However they are worded, all statements below give machine-learned estimates of the named method's results, not calculations or measurements. Some random noise has been added.

In the case of Co(0001) on rock salt-type TiN(110) with 1.3e15 N atoms per square centimetre where the two meet (remark: this method has passed no lab check, and failed one on pairs that react), the film-substrate work of separation (including relaxation, with the impurity remaining on the surface where it is more stable) from ML-predicted r2SCAN+rVV10 is 2.3 J/m2.
Estimated binding energy (cost of moving the two defects far apart, all species neutral) for the Zn interstitial next to the B_In substitutional defect in InGaAs2 (P-4m2) (ML-predicted HSE06): 0.6 eV.
The short answer is that the ML-predicted HSE06 neutral binding energy (referenced to the two isolated neutral defects, positive if pairing is favoured) for orthorhombic Si2N2O containing one Hf atom in an interstitial position and P substituting for N as nearest neighbours is 1.0 eV.
At the ML-predicted r2SCAN level, the work of separation after relaxation for the Cu(001)/HfO2(-111) (baddeleyite structure) boundary decorated with 4.6 atoms of Mn per square nanometre (remark: not checked against measurements) is about 1.19 J/m².
Within the ML-predicted HSE06 approximation, the binding energy (separated minus paired, all defects neutral) for an extra Hf atom on the monolayer directly beside one Cl atom adsorbed on the sheet in monolayer WSe2 takes the value 3.7 eV.
For Mo(110) on PtSi(111) (MnP structure) with O at a coverage of 0.67 ML where the two meet (remark: not checked against measurements), the relaxed work of separation (impurity left on the energetically preferred surface) at the ML-predicted r2SCAN level of theory is 1.6 J/m².
Here the association energy (energy released on pairing, with all species neutral) for a single F interstitial immediately neighbouring the Bi_N substitutional defect in cubic BN is given by ML-predicted HSE06 as 1.5 eV.
